Surrogate-model predictions

With estimated HSE06, we obtain for Ru migration by the interstitial mechanism in InP (space group F-43m) (zinc-blende, charge 0) a migration barrier of 0.96 eV. Calculations on B migration by the interstitial mechanism in GaSb (space group F-43m) (zinc-blende, charge -1) with ML-predicted r²SCAN yield a migration barrier of 0.71 eV. With ML-predicted r²SCAN, we obtain for He migration by the interstitial mechanism in TiN (space group Fm-3m) (rock-salt) a migration barrier of 0.7 eV. Calculations on migration of the Pd interstitial in AlAs (doubly positive) with surrogate r²SCAN yield a migration barrier of 0.75 eV. With ML-estimated r²SCAN, we obtain for migration of the S interstitial in GaP (singly positive) a migration barrier of 1.21 eV. With surrogate r²SCAN, we obtain for Sc migration by the interstitial mechanism in Al2O3 (space group C2/m) (θ-phase, charge +3) a migration barrier of 1.14 eV. Calculations on vacancy-assisted diffusion of substitutional Na on C sites in rock-salt TaC with ML-predicted r²SCAN yield a migration barrier of 4.15 eV. With ML-r²SCAN, we obtain for vacancy-assisted diffusion of substitutional N on Si sites in 3C-SiC (singly negative) a migration barrier of 4.92 eV.